Output of a DFT surrogate for materials that may not exist (not first-principles results):

Formula, Theory, Grain boundary segregation free energy [eV]
O-doped W at 900 K, ML-DFT-r2SCAN, -3.1
Hf-doped Ag at 550 K, ML-DFT-r2SCAN, -0.1
Ti-doped Au at 800 K, ML-DFT-r2SCAN, -0.1
Pt in Al at 400 K, ML-DFT-r2SCAN, -0.6
Li in Al at 800 K, ML-DFT-r2SCAN, -0.2
Ge-doped Co at 400 K, ML-DFT-r2SCAN, -0.3
S-doped Al at 400 K, ML-DFT-r2SCAN, -1.1
Mo in hcp Co at 750 K, ML-DFT-r2SCAN, -0.2
Se-doped Ti at 850 K, ML-DFT-r2SCAN, -0.6
Zr-doped Co at 850 K, ML-DFT-r2SCAN, -1.0
Ru in Al at 500 K, ML-DFT-r2SCAN, -0.5
Cl solute in hcp Co at 450 K, ML-DFT-r2SCAN, -1.1
Ta-doped W at 400 K, ML-DFT-r2SCAN, -0.3
Na-doped Mo at 400 K, ML-DFT-r2SCAN, -1.2
Na-doped Au at 650 K, ML-DFT-r2SCAN, -0.2
Tl in Mo at 750 K, ML-DFT-r2SCAN, -1.3
Cl-doped Ti at 550 K, ML-DFT-r2SCAN, -0.4
Zr-doped Al at 400 K, ML-DFT-r2SCAN, -0.5
P-doped Al at 800 K, ML-DFT-r2SCAN, -0.6
Ge-doped Cu at 900 K, ML-DFT-r2SCAN, -0.4
O in Al at 400 K, ML-DFT-r2SCAN, -0.4
As-doped Cu at 900 K, ML-DFT-r2SCAN, -0.6
La-doped Ru at 400 K, ML-DFT-r2SCAN, -1.6
Cd-doped Co at 750 K, ML-DFT-r2SCAN, -0.7
I-doped Ir at 400 K, ML-DFT-r2SCAN, -1.8
Nb in Ir at 850 K, ML-DFT-r2SCAN, -0.3
Ca in Mo at 600 K, ML-DFT-r2SCAN, -1.5
Tl solute in hcp Co at 600 K, ML-DFT-r2SCAN, -0.8
C in Ru at 750 K, ML-DFT-r2SCAN, -1.1
Au-doped Cu at 700 K, ML-DFT-r2SCAN, -0.3
Ta-doped Pd at 650 K, ML-DFT-r2SCAN, 0.0
In in Ir at 750 K, ML-DFT-r2SCAN, -0.8